Surrogate-model predictions

We ran ML-r2SCAN+rVV10 on a TaB2 (0001) [P6/mmm]/CrSb (10-10) [P6_3/mmc] stack and found that its work of separation (WoS) is 3.34 J m⁻².
We ran ML-r2SCAN+rVV10 on Pm-3m TbHg(111) on Fd-3m YRh2(111) and found that its work of separation (WoS) is 3.89 J m⁻².
When a Li (100) [Im-3m]/RbCl (100) [Fm-3m] stack is calculated with ML-r2SCAN+rVV10 (remark: this method failed a lab check: work of separation), the work of separation (WoS) is 0.21 J m⁻².
We ran ML-r2SCAN+rVV10 on a CrB (021) [Cmcm]/CuAu3 (111) [Pm-3m] stack and found that its work of separation (WoS) is 3.82 J m⁻².
We ran ML-r2SCAN+rVV10 on a LaH2 (110) [Fm-3m]/Hf (0001) [P6_3/mmc] stack and found that its work of separation (WoS) is 1.91 J m⁻².
When a Mo5Si3 (100) [I4/mcm]/AgYTe2 (001) [P-42_1m] stack is calculated with ML-r2SCAN+rVV10 (remark: this method failed a lab check: work of separation), the work of separation (WoS) is 1.66 J m⁻².
When a Mg (0001) coating on RhSi (001) (FeSi type) is calculated with ML-r2SCAN+rVV10 (remark: this method has passed no lab check, and failed one on pairs that react), the interfacial cleavage energy is 2.15 J m⁻².
When a CuAu (110) [P4/mmm]/Cu (111) [Fm-3m] stack is calculated with ML-r2SCAN+rVV10, the work of separation (WoS) is 2.98 J m⁻².
We ran ML-r2SCAN+rVV10 on a Sr (111) coating on Si3N4 (10−10) (β-silicon nitride structure) (remark: this method failed its lab check) and found that its interfacial cleavage energy is 1.42 J m⁻².
We ran ML-r2SCAN+rVV10 on an AuSn4 (010) [Ccce]/NdCd (111) [Pm-3m] stack and found that its work of separation (WoS) is 2.14 J m⁻².
We ran ML-r2SCAN+rVV10 on I4/mmm Sr3Ti2O7(001) on R-3m CuGaO2(01-12) and found that its work of separation (WoS) is 0.91 J m⁻².
When Fm-3m NiSi2(110) on Fm-3m Pd(100) is calculated with ML-r2SCAN+rVV10, the work of separation (WoS) is 4.11 J m⁻².
When a PtTe2 (0001) [P-3m1]/Pt3Te4 (0001) [R-3m] stack is calculated with ML-r2SCAN+rVV10, the work of separation (WoS) is 0.6 J m⁻².
When an YRh2 (111) [Fd-3m]/AgCl (100) [Fm-3m] stack is calculated with ML-r2SCAN+rVV10 (remark: this method failed a lab check: work of separation), the work of separation (WoS) is 2.43 J m⁻².
When an Yb3Si5 (10-11) [P-62m]/Ni (100) [Fm-3m] stack is calculated with ML-r2SCAN+rVV10, the work of separation (WoS) is 3.76 J m⁻².
When a CoSi2 (111) [Fm-3m]/BaPd (111) [Cmcm] stack is calculated with ML-r2SCAN+rVV10, the work of separation (WoS) is 2.03 J m⁻².
When a La (111) [Fm-3m]/In2Ge2O7 (010) [C2/m] stack is calculated with ML-r2SCAN+rVV10 (remark: this method failed a lab check: work of separation), the work of separation (WoS) is 3.32 J m⁻².
We ran ML-r2SCAN+rVV10 on a Zr5Si3 (0001) [P6_3/mcm]/TlSe (100) [I4/mcm] stack (remark: this method failed a lab check: work of separation) and found that its work of separation (WoS) is 2.7 J m⁻².
We ran ML-r2SCAN+rVV10 on W(110) on MgTiO3(0001) (ilmenite structure) (remark: this method failed a lab check: a work of adhesion's change between two substrates) and found that its interfacial cleavage energy is 1.37 J m⁻².
When a TiSe (10-10) [P6_3/mmc]/NbN (100) [Fm-3m] stack is calculated with ML-r2SCAN+rVV10, the work of separation (WoS) is 0.97 J m⁻².
When a Ta5B6 (010) [Cmmm]/4H SiC (10-10) stack is calculated with ML-r2SCAN+rVV10 (remark: this method failed a lab check: work of separation), the work of separation (WoS) is 3.68 J m⁻².
We ran ML-r2SCAN+rVV10 on an Ir (100) [Fm-3m]/HfRu (110) [Pm-3m] stack and found that its work of separation (WoS) is 6.07 J m⁻².
We ran ML-r2SCAN+rVV10 on a PdTe2 (0001) [P-3m1]/Cu (100) [Fm-3m] stack and found that its work of separation (WoS) is 1.77 J m⁻².
We ran ML-r2SCAN+rVV10 on Im-3m Mo(110) on P-6m2 InSe(0001) (remark: this method failed a lab check: work of separation) and found that its work of separation (WoS) is 1.75 J m⁻².
We ran ML-r2SCAN+rVV10 on a Fe2B (101) [I4/mcm]/BaZrN2 (001) [P4/nmm] stack (remark: this method failed a lab check: work of separation) and found that its work of separation (WoS) is 1.01 J m⁻².
We ran ML-r2SCAN+rVV10 on a RbBr (110) [Fm-3m]/TeO3 (01-12) [R-3c] stack and found that its work of separation (WoS) is 0.74 J m⁻².
We ran ML-r2SCAN+rVV10 on a Cu (100) [Fm-3m]/SrMoO4 (001) [I4_1/a] stack (remark: this method failed a lab check: work of separation) and found that its work of separation (WoS) is 0.68 J m⁻².
We ran ML-r2SCAN+rVV10 on a ThRh3 (100) [Pm-3m]/In (110) [I4/mmm] stack and found that its work of separation (WoS) is 4.04 J m⁻².
When a Na2Se (110) [Fm-3m]/LaLuO3 (100) [Pnma] stack is calculated with ML-r2SCAN+rVV10, the work of separation (WoS) is 0.82 J m⁻².
We ran ML-r2SCAN+rVV10 on a Sr (001) coating on Mo-terminated Mo3Si (001) (A15 type) (remark: this method has passed no lab check, and failed one on pairs that react) and found that its interfacial cleavage energy is 1.75 J m⁻².
When P4/mmm TiAl(101) on Pm-3m SrMg(110) is calculated with ML-r2SCAN+rVV10, the work of separation (WoS) is 1.83 J m⁻².
We ran ML-r2SCAN+rVV10 on a HfTe2 (0001) [P-3m1]/Ag2GeS3 (110) [Cmc2_1] stack (remark: this method failed a lab check: work of separation) and found that its work of separation (WoS) is 0.25 J m⁻².